Within ML-HSE06 hybrid DFT, CaCoIrGd2 [I-4m2] is found to have a predicted E_gap of 0.0 eV.
BiAlHf2Ti4O16 [P2/c] was studied in ML-HSE06 hybrid DFT, where its predicted E_gap equals 3.2 eV.
Ba2Y2CuPtO8 [Pnma] was studied in ML-HSE06 hybrid DFT, where its predicted E_gap equals 3.1 eV.
SrMg2Cl6 [P-31m] was studied in ML-HSE06 hybrid DFT, where its predicted E_gap equals 7.0 eV.
Within ML-HSE06 hybrid DFT, CaTeO4 [P2/c] is found to have a predicted E_gap of 3.8 eV.
Within ML-HSE06+D3, Cd2GeThAs4 [I-4] is found to have a predicted E_gap of 0.8 eV.
Li3TeF [Pm-3m] was studied in ML-G0W0 with spin-orbit coupling, where its predicted E_gap equals 4.7 eV.
CdAlSnAs3 [I-42d] was studied in ML-HSEsol, where its predicted E_gap equals 0.9 eV.
Within ML-HSE06 hybrid DFT, S5H9Cl3O2 [P21/m] is found to have a predicted E_gap of 3.8 eV.
Zn3Sb2O8 [P21/c] was studied in ML-HSE06 hybrid DFT, where its predicted E_gap equals 3.0 eV.
Ca3Si4P6 [P21/m] was studied in ML-DD-r2SCANH, where its predicted E_gap equals 1.2 eV.
Within ML-HSE06 hybrid DFT, Be3In2GaAs3Se3 [P3m1] is found to have a predicted E_gap of 1.4 eV.
Within ML-HSE06 hybrid DFT, C6H4O2N2 [P-1] is found to have a predicted E_gap of 3.3 eV.
Within ML-HSE06 hybrid DFT, Tutton salt Rb2Mg(SeO4)2·6H2O is found to have a predicted E_gap of 6.2 eV.
Within ML-HSE06 hybrid DFT, Co3Pd4 [C2/m] is found to have a predicted E_gap of 0.0 eV.
Within ML-HSE06 hybrid DFT, C2H5O5As [P212121] is found to have a predicted E_gap of 6.6 eV.
Cs2Li2PaSe4 [C2/m] was studied in ML-HSE06 hybrid DFT, where its predicted E_gap equals 2.4 eV.
Ti2FeNiSb2 [R3m] was studied in ML-HSE06 hybrid DFT, where its predicted E_gap equals 1.2 eV.
Within ML-HSE06 hybrid DFT, LiClO4·H2O [C2/c] is found to have a predicted E_gap of 8.2 eV.
Hg8Mg7TiTe8S8 [P1] was studied in ML-HSE06 hybrid DFT, where its predicted E_gap equals 0.8 eV.
Within ML-HSE06 hybrid DFT, Na2ZnSnP4Ru [Pmma] is found to have a predicted E_gap of 0.5 eV.
Within ML-DD-RSH-CAM with spin-orbit coupling, AgAl3GeSb2 [Imm2] is found to have a predicted E_gap of 0.8 eV.
Within ML-HSE06 hybrid DFT, Ba3ScLa2O9 [P-3m1] is found to have a predicted E_gap of 0.0 eV.
SrCo2Ge2 [I4/mmm] was studied in ML-HSE06 hybrid DFT, where its predicted E_gap equals 0.0 eV.